Predictions of a model fitted to DFT for materials that may not exist

Formula & Symmetry & System & Method & Remark & Result \\
\hline
orthorhombic Zn$_{4}$SeS$_{3}$ & Pmn2$_{1}$ & interstitial O & an ML model of the study of a defect (r2SCAN, against HSE06's band edges) & further charges may be stable & defect's formation energy in mid-gap, under the growth that favours it 2.04 eV \\
trigonal GaAgP$_{2}$Se$_{6}$ & P-31c & Se vacancy, growth conditions most conducive to defect formation & ML-r2SCAN+rVV10 with HSE06 band edges & further charges may be stable & formation energy with Fermi level in mid gap 0.69 eV \\
orthorhombic AlCuSeS & I2$_{1}$2$_{1}$2$_{1}$ & Mg on the Cu site, growth conditions most conducive to defect formation & ML-r2SCAN with HSE06 band edges & further charges may be stable & formation energy with Fermi level in mid gap 0.77 eV \\
orthorhombic BiSbS$_{3}$ & Pnma & interstitial Zn, growth conditions most conducive to defect formation & ML-r2SCAN with HSE06 band edges & further charges may be stable & formation energy with Fermi level in mid gap 0.42 eV \\